Surrogate-model predictions

Q: What does ML-predicted r2SCAN+rVV10 give for the Sr$_{3}$Sn$_{2}$O$_{7}$(100)/Pb$_{2}$ZrTiO$_{6}$(110) [perovskite (100)] interface?
A: The work of separation (WoS) is 2.83 J m⁻².

Task: estimate the ML-predicted r2SCAN+rVV10 result for C2/m Pt3Si(11-1) on Fm-3m ZrO2(111) (remark: this method failed a lab check: work of separation).
Answer: work of separation (WoS) 1.09 J m⁻²

Task: estimate the ML-predicted r2SCAN+rVV10 result for Pm-3m TbMg(110) on P31c Si3N4(10-10) (remark: this method failed a lab check: work of separation).
Answer: work of separation (WoS) 3.17 J m⁻²

Q: What does ML-predicted r2SCAN+rVV10 give for the Ti$_{3}$AlC$_{2}$(0001)/Bi(01$\bar{1}$5) interface?
A: The work of separation (WoS) is 2.27 J m⁻².

Task: estimate the ML-predicted r2SCAN+rVV10 result for the HfSiS(001)/GaAsO$_{4}$(01$\bar{1}$2) interface (remark: this method failed a lab check: work of separation).
Answer: work of separation (WoS) 0.51 J m⁻²

Q: What does ML-predicted r2SCAN+rVV10 give for the hexagonal C(0001)/HoTe(100) interface?
A: The work of separation (WoS) is 0.33 J m⁻².

Task: estimate the ML-predicted r2SCAN+rVV10 result for the AlB$_{2}$(10$\bar{1}$1)/MgRh$_{2}$O$_{4}$(110) interface (remark: this method failed a lab check: work of separation).
Answer: work of separation (WoS) 4.1 J m⁻²

Q: What does ML-predicted r2SCAN+rVV10 give for the Si(110)/Cu$_{3}$NbSe$_{4}$(110) interface?
A: The work of separation (WoS) is 1.08 J m⁻².

Task: estimate the ML-predicted r2SCAN+rVV10 result for the Zr$_{3}$Te(100)/LaS(100) interface.
Answer: work of separation (WoS) 1.76 J m⁻²

Task: estimate the ML-predicted r2SCAN+rVV10 result for the Pt$_{3}$Ge$_{2}$(001)/BiCuS$_{2}$(001) interface (remark: this method failed a lab check: work of separation).
Answer: work of separation (WoS) 0.82 J m⁻²

Task: estimate the ML-predicted r2SCAN+rVV10 result for Fm-3m Rh(110) on Pm-3m PdCu3(110).
Answer: work of separation (WoS) 5.01 J m⁻²

Task: estimate the ML-predicted r2SCAN+rVV10 result for the MnSb(10$\bar{1}$1)/ScPd$_{3}$(100) interface.
Answer: work of separation (WoS) 2.81 J m⁻²

Task: estimate the ML-predicted r2SCAN+rVV10 result for P63/mmc Pm(0001) on Pm-3m KHgF3(110) (remark: this method failed a lab check: work of separation).
Answer: work of separation (WoS) 4.12 J m⁻²

Task: estimate the ML-predicted r2SCAN+rVV10 result for the Ti(10$\bar{1}$1)/LaN(100) interface (remark: this method failed a lab check: work of separation).
Answer: work of separation (WoS) 2.42 J m⁻²

Q: What does ML-predicted r2SCAN+rVV10 give for the Tc(0001)/ZrC(100) interface?
A: The work of separation (WoS) is 3.36 J m⁻².

Task: estimate the ML-predicted r2SCAN+rVV10 result for the TiIr$_{3}$(110)/Cu$_{3}$Au(110) interface.
Answer: work of separation (WoS) 4.95 J m⁻²

Q: What does ML-predicted r2SCAN+rVV10 give for the MoN(11$\bar{2}$0)/BaMg$_{2}$P$_{2}$(0001) interface (remark: this method failed a lab check: work of separation)?
A: The work of separation (WoS) is 2.1 J m⁻².

Task: estimate the ML-predicted r2SCAN+rVV10 result for the MoSi$_{2}$(001)/BaHfN$_{2}$(001) interface (remark: this method failed a lab check: work of separation).
Answer: work of separation (WoS) 0.92 J m⁻²

Q: What does ML-predicted r2SCAN+rVV10 give for Cmcm CaAg(001) on R-3m Bi2Te2Se(0001) (remark: this method failed a lab check: work of separation)?
A: The work of separation (WoS) is 1.28 J m⁻².

Q: What does ML-predicted r2SCAN+rVV10 give for the PtIn$_{2}$(111)/TlI(001) interface (remark: this method failed a lab check: work of separation)?
A: The work of separation (WoS) is 0.53 J m⁻².

Q: What does ML-predicted r2SCAN+rVV10 give for the RuO$_{2}$(101)/CoGa(110) interface?
A: The work of separation (WoS) is 2 J m⁻².

Q: What does ML-predicted r2SCAN+rVV10 give for the BaZnF$_{4}$(010)/AgInS$_{2}$(110) interface?
A: The work of separation (WoS) is 0.62 J m⁻².

Q: What does ML-predicted r2SCAN+rVV10 give for the Nb$_{3}$Ge(100)/Rb$_{2}$TeCl$_{6}$(100) interface (remark: this method failed a lab check: work of separation)?
A: The work of separation (WoS) is 0.65 J m⁻².

Task: estimate the ML-predicted r2SCAN+rVV10 result for the NbO(100)/LiRhO$_{2}$(10$\bar{1}$4) interface (remark: this method failed a lab check: work of separation).
Answer: work of separation (WoS) 4.44 J m⁻²

Task: estimate the ML-predicted r2SCAN+rVV10 result for the BaNb$_{4}$O$_{6}$(001)/MgGeP$_{2}$(001) interface (remark: this method failed a lab check: work of separation).
Answer: work of separation (WoS) 1.08 J m⁻²

Q: What does ML-predicted r2SCAN+rVV10 give for the KTaO$_{3}$(110)/Ba(110) interface (remark: this method failed a lab check: a work of adhesion's change between two substrates)?
A: The interfacial cleavage energy is 1.25 J m⁻².

Task: estimate the ML-predicted r2SCAN+rVV10 result for the LaOCl(001)/Cu(001) interface (remark: this method failed a lab check: a work of adhesion's change between two substrates).
Answer: interfacial cleavage energy 0.53 J m⁻²

Q: What does ML-predicted r2SCAN+rVV10 give for the Ba$_{2}$Nb$_{5}$O$_{9}$(001)/NdHg(110) interface?
A: The work of separation (WoS) is 1.72 J m⁻².

Q: What does ML-predicted r2SCAN+rVV10 give for the TmTl(100)/Al(111) interface?
A: The work of separation (WoS) is 2.27 J m⁻².

Task: estimate the ML-predicted r2SCAN+rVV10 result for the CdZnTe$_{2}$(001) [zincblende (100)]/BaSnO$_{3}$(100) interface.
Answer: work of separation (WoS) 1 J m⁻²

Task: estimate the ML-predicted r2SCAN+rVV10 result for the W$_{2}$B(101)/Hf(0001) interface (remark: this method has passed no lab check, and failed one on pairs that react).
Answer: interfacial cleavage energy 5.28 J m⁻²

Task: estimate the ML-predicted r2SCAN+rVV10 result for the Mo$_{3}$Si(111)/BaSiF$_{6}$(11$\bar{2}$0) interface (remark: this method failed a lab check: work of separation).
Answer: work of separation (WoS) 0.55 J m⁻²